Predictions of a model fitted to DFT for possibly hypothetical materials

NiSbTe (space group #198), (100) slab
functional: ML-DFT-r2SCAN
surface energy: 0.5 J/m2

melt-quenched amorphous SiTiOxNy (Si:Ti = 60:40, O:N = 91:9)
functional: ML-DFT-r2SCAN
remark: a learned potential made the glass
formation energy: -2.8 eV/atom

Pb3GeO5 (space group P21), N on O's site
functional: ML-DFT-HSE06
remark: further charges may be stable
transition level above valence band (0/-1): 0.9 eV

Cd2OSe (space group I-42d), In on Cd's site
functional: ML-DFT-HSE06
remark: further charges may be stable
transition level above valence band (+1/0): 0.8 eV

BAsO4 (space group P3121), Si on B's site
functional: ML-DD-RSH-CAM
remark: further charges may be stable
transition level above valence band (+1/0): 6.7 eV

LiPt3Sr2 (space group #194), (10-13) slab
functional: ML-RPBE
adsorption energy of CO by RPBE: -1.9 eV

Sr3Cd3CuSi4O15 (space group R3)
functional: ML-DFT-r2SCAN
predicted band gap: 1.4 eV

As4Cd (space group #14)
functional: ML-DFT-r2SCAN
remark: without LO-TO splitting
highest zone-center phonon frequency: 278 cm-1

CuGeHfNi (space group #216)
functional: ML-DFT-r2SCAN
bulk modulus: 167 GPa

SrMo2O5 (space group Pmmm), O migration by the interstitial mechanism, path: the easiest
functional: ML-r2SCAN on a learned potential's paths
migration barrier: 0.7 eV

rutile IrO2(100)/trigonal Cs2PtC2(10-10)
functional: ML-r2SCAN+rVV10
remark: this method failed a lab check
work of separation: 0.8 J/m²

GeMnNa4O8 (space group #58)
functional: ML-DFT-r2SCAN
electronic permittivity by r2SCAN: 3.4

BiRhS (space group #198), H interstitial
functional: ML-r2SCAN with HSE06 band edges
remark: further charges may be stable
transition level above valence band (+1/0): 0.9 eV

CuTa2Te4 (space group #6), neutral Cu vacancy, at the Cu-rich extreme
functional: ML-DFT-r2SCAN
formation energy: 0.0 eV

Cl5Na2Tl (space group #63)
functional: ML-r2SCAN+rVV10
mean electron effective mass: 0.7 m_e

melt-quenched amorphous Sn0.41In0.36Ge0.19Al0.04O1.8
functional: ML-DFT-r2SCAN
remark: a learned potential made the glass
static dielectric constant: 14

PSe4Y (space group #12), (11-1) slab, from the bulk band edges
functional: ML-DFT-HSE06
ionization energy: 6.3 eV

Cu2InSn (space group #194), (0001) slab
functional: ML-DFT-r2SCAN
work function: 4.3 eV

NiAl(110)/B2O3(01−11) interface
functional: ML-r2SCAN+rVV10 with HSE06 band edges
electron barrier: 3.3 eV

Ca2ClIO2 (space group #99), at T = 300 K
functional: ML-r2SCAN+rVV10
isotopically pure lattice thermal conductivity: 3.0 W/(m K)

Be(0001)/NaF(110) interface
functional: ML-r2SCAN+rVV10
remark: this method failed a lab check
work of separation: 0.6 J/m²

P4Pd4TiZr2 (space group #6), neutral Pd vacancy, at the Pd-rich extreme
functional: ML-DFT-r2SCAN
formation energy: 1.2 eV

NiAl(110)–single-layer MoS2 interface
functional: ML-r2SCAN+rVV10 with HSE06 band edges
remark: this method failed a lab check
electron barrier: 0.6 eV

Al3Ho3O12Sc2 (space group #230)
functional: ML-DFT-r2SCAN
bulk modulus: 174 GPa